Properties predicted by machine learning (not simulated directly):

Ca0.5Pb0.5SnO3/Sr0.5Pb0.5SnO3 heterostructure on a (001) PrScO3 substrate; an ML model of a dielectric-dependent hybrid + spin-orbit coupling (remark: this method failed a lab check); CBM of Sr0.5Pb0.5SnO3 relative to Ca0.5Pb0.5SnO3: -0.19 eV
Sr0.5Pb0.5TiO3/CaZrO3 on SrSn0.5Ti0.5O3(001); an ML model of a dielectric-dependent hybrid + spin-orbit coupling (remark: this method failed a lab check); CBM of CaZrO3 relative to Sr0.5Pb0.5TiO3: 2.13 eV
BiSc0.5In0.5O3/YScO3 heterostructure on a (001) PrScO3 substrate; an ML model of a dielectric-dependent hybrid + spin-orbit coupling (remark: this method failed a lab check); CBM of YScO3 relative to BiSc0.5In0.5O3: 2.09 eV
SrSnO3/Sr0.5Ca0.5Hf0.5Sn0.5O3 heterostructure on a (001) LaScO3 substrate; an ML model of a dielectric-dependent hybrid + spin-orbit coupling (remark: this method failed a lab check); CBM of Sr0.5Ca0.5Hf0.5Sn0.5O3 relative to SrSnO3: 2.41 eV
PbHf0.25Ti0.75O3/K0.5Ag0.5NbO3 heterostructure on a (001) AgTa0.25Nb0.75O3 substrate; an ML model of a dielectric-dependent hybrid + spin-orbit coupling (remark: this method failed a lab check); CBM of K0.5Ag0.5NbO3 relative to PbHf0.25Ti0.75O3: -0.44 eV
KTaO3/K0.5Na0.5TaO3 heterostructure on a (001) SrHf0.25Ti0.75O3 substrate; an ML model of a dielectric-dependent hybrid + spin-orbit coupling (remark: this method failed a lab check); CBM of K0.5Na0.5TaO3 relative to KTaO3: 0.17 eV
PbZrO3/PbZr0.5Ti0.5O3 heterostructure on a (001) KSbO3 substrate; an ML model of a dielectric-dependent hybrid + spin-orbit coupling (remark: this method failed a lab check); CBM of PbZr0.5Ti0.5O3 relative to PbZrO3: 0.08 eV
AgTa0.75Nb0.25O3/K0.5Na0.5TaO3 heterostructure on a (001) SrTiO3 substrate; an ML model of a dielectric-dependent hybrid + spin-orbit coupling (remark: this method failed a lab check); CBM of K0.5Na0.5TaO3 relative to AgTa0.75Nb0.25O3: 0.27 eV
BiAl0.75Sc0.25O3/SrTiO3 heterostructure on a (001) Sr0.5Pb0.5Ti0.75Ge0.25O3 substrate; an ML model of a dielectric-dependent hybrid + spin-orbit coupling (remark: this method failed a lab check); CBM of SrTiO3 relative to BiAl0.75Sc0.25O3: -0.10 eV
K0.5Ag0.5SbO3/Ba0.5Sr0.5TiO3 heterostructure on a (001) KNbO3 substrate; an ML model of a dielectric-dependent hybrid + spin-orbit coupling (remark: this method failed a lab check); CBM of Ba0.5Sr0.5TiO3 relative to K0.5Ag0.5SbO3: 2.01 eV
LaAl0.5Y0.5O3/LaAl0.25Sc0.75O3 heterostructure on a (001) BaHf0.25Ti0.75O3 substrate; an ML model of a dielectric-dependent hybrid + spin-orbit coupling (remark: this method failed a lab check); CBM of LaAl0.25Sc0.75O3 relative to LaAl0.5Y0.5O3: -0.39 eV
NaSbO3/BaTiO3 heterostructure on a (001) CaTiO3 substrate; an ML model of a dielectric-dependent hybrid + spin-orbit coupling (remark: this method failed a lab check); CBM of BaTiO3 relative to NaSbO3: 0.67 eV
Sr0.5Pb0.5TiO3/Ba0.5Sr0.5Zr0.25Ti0.75O3 heterostructure on a (001) CaHf0.5Sn0.5O3 substrate; an ML model of a dielectric-dependent hybrid + spin-orbit coupling (remark: this method failed a lab check); CBM of Ba0.5Sr0.5Zr0.25Ti0.75O3 relative to Sr0.5Pb0.5TiO3: -0.04 eV
NaNbO3/K0.5Na0.5NbO3 heterostructure on a (001) Ca0.5Pb0.5Sn0.5Ti0.5O3 substrate; an ML model of a dielectric-dependent hybrid + spin-orbit coupling (remark: this method failed a lab check); CBM of K0.5Na0.5NbO3 relative to NaNbO3: -0.22 eV
PbHfO3/AgNb0.75Sb0.25O3 heterostructure on a (001) CaZrO3 substrate; an ML model of a dielectric-dependent hybrid + spin-orbit coupling (remark: this method failed a lab check); CBM of AgNb0.75Sb0.25O3 relative to PbHfO3: -0.91 eV
LaScO3/PbSnO3 heterostructure on a (001) YScO3 substrate; an ML model of a dielectric-dependent hybrid + spin-orbit coupling (remark: this method failed a lab check); CBM of PbSnO3 relative to LaScO3: -2.59 eV
La0.5Bi0.5Sc0.5In0.5O3/SrZrO3 on SrZr0.5Hf0.5O3(001); an ML model of a dielectric-dependent hybrid + spin-orbit coupling (remark: this method failed a lab check); CBM of SrZrO3 relative to La0.5Bi0.5Sc0.5In0.5O3: 0.88 eV
β-(Al0.75Ga0.25)2O3/β-Al0.25In0.25Ga1.5O3 heterostructure on a (001) β-AlGaO3 substrate; an ML model of a dielectric-dependent hybrid + spin-orbit coupling (remark: this method failed a lab check); CBM of β-Al0.25In0.25Ga1.5O3 relative to β-Al1.5Ga0.5O3: -1.43 eV
K0.5Ag0.5NbO3/Ba0.5Ca0.5SnO3 heterostructure on a (001) SrTiO3 substrate; an ML model of a dielectric-dependent hybrid + spin-orbit coupling (remark: this method failed a lab check); CBM of Ba0.5Ca0.5SnO3 relative to K0.5Ag0.5NbO3: 0.80 eV
β-AlGaO3/β-Al0.75In0.25GaO3 on β-Al0.5Ga1.5O3(010); an ML model of a dielectric-dependent hybrid + spin-orbit coupling (remark: this method failed a lab check); CBM of β-Al0.75In0.25GaO3 relative to β-AlGaO3: -0.63 eV
CaHfO3/Ba0.5Sr0.5Hf0.5Ge0.5O3 heterostructure on a (001) LSAT substrate; an ML model of a dielectric-dependent hybrid + spin-orbit coupling (remark: this method failed a lab check); CBM of Ba0.5Sr0.5Hf0.5Ge0.5O3 relative to CaHfO3: 0.05 eV
SrZrO3/KTaO3 heterostructure on a (001) GdScO3 substrate; an ML model of a dielectric-dependent hybrid + spin-orbit coupling (remark: this method failed a lab check); CBM of KTaO3 relative to SrZrO3: -1.86 eV
BaTiO3/Y0.5Bi0.5Al0.25Sc0.75O3 heterostructure on a (001) BaSn0.25Ti0.75O3 substrate; an ML model of a dielectric-dependent hybrid + spin-orbit coupling (remark: this method failed a lab check); CBM of Y0.5Bi0.5Al0.25Sc0.75O3 relative to BaTiO3: 1.64 eV
BaSnO3/Ba0.5Pb0.5SnO3 on SrSnO3(001); an ML model of a dielectric-dependent hybrid + spin-orbit coupling (remark: this method failed a lab check); CBM of Ba0.5Pb0.5SnO3 relative to BaSnO3: 0.21 eV
Ba0.5Pb0.5SnO3/KNbO3 heterostructure on a (001) PbHfO3 substrate; an ML model of a dielectric-dependent hybrid + spin-orbit coupling (remark: this method failed a lab check); CBM of KNbO3 relative to Ba0.5Pb0.5SnO3: -0.12 eV
Ba0.5Pb0.5HfO3/K0.5Na0.5TaO3 heterostructure on a (001) YLuO3 substrate; an ML model of a dielectric-dependent hybrid + spin-orbit coupling (remark: this method failed a lab check); CBM of K0.5Na0.5TaO3 relative to Ba0.5Pb0.5HfO3: -0.87 eV
AgNbO3/PbHfO3 heterostructure on a (001) AgNbO3 substrate; an ML model of a dielectric-dependent hybrid + spin-orbit coupling (remark: this method failed a lab check); CBM of PbHfO3 relative to AgNbO3: 0.99 eV
Sr0.5Pb0.5HfO3/Ba0.5Sr0.5ZrO3 heterostructure on a (001) SrHf0.5Sn0.5O3 substrate; an ML model of a dielectric-dependent hybrid + spin-orbit coupling (remark: this method failed a lab check); CBM of Ba0.5Sr0.5ZrO3 relative to Sr0.5Pb0.5HfO3: 0.08 eV
β-Al0.5In0.5GaO3/β-In0.5Ga1.5O3 on β-Ga2O3(010); an ML model of a dielectric-dependent hybrid + spin-orbit coupling (remark: this method failed a lab check); CBM of β-In0.5Ga1.5O3 relative to β-Al0.5In0.5GaO3: -0.39 eV
Ba0.5Sr0.5TiO3/YInO3 heterostructure on a (001) Ba0.5Pb0.5TiO3 substrate; an ML model of a dielectric-dependent hybrid + spin-orbit coupling (remark: this method failed a lab check); CBM of YInO3 relative to Ba0.5Sr0.5TiO3: 1.39 eV
β-Al0.75Ga1.25O3/β-Al1.25In0.5Ga0.25O3 on β-Al1.25Ga0.75O3(−201); an ML model of a dielectric-dependent hybrid + spin-orbit coupling (remark: this method failed a lab check); CBM of β-Al1.25In0.5Ga0.25O3 relative to β-Al0.75Ga1.25O3: -0.12 eV
Ba0.5Ca0.5Zr0.5Hf0.5O3/CaSnO3 on SrTiO3(001); an ML model of a dielectric-dependent hybrid + spin-orbit coupling (remark: this method failed a lab check); CBM of CaSnO3 relative to Ba0.5Ca0.5Zr0.5Hf0.5O3: -1.03 eV